## a-Y₀.₆₈Ti₀.₁₇Ca₀.₁₅OxNy (N/(N+O) = 0.36)
ML-r2SCAN+rVV10 results
remark: a learned potential made the glass
formation energy: -2.9 eV/atom

## a-Hf₀.₇₆La₀.₁₉Al₀.₀₅OxNy (N/(N+O) = 0.43)
ML-r2SCAN+rVV10 results
remark: a learned potential made the glass
formation energy: -2.8 eV/atom

## amorphous B62Si28Zr10 oxide
ML-r2SCAN+rVV10 results
remark: a learned potential made the glass
formation energy: -2.8 eV/atom

## amorphous Ni60Si27La13 oxide
ML-r2SCAN+rVV10 results
remark: a learned potential made the glass
formation energy: -2.5 eV/atom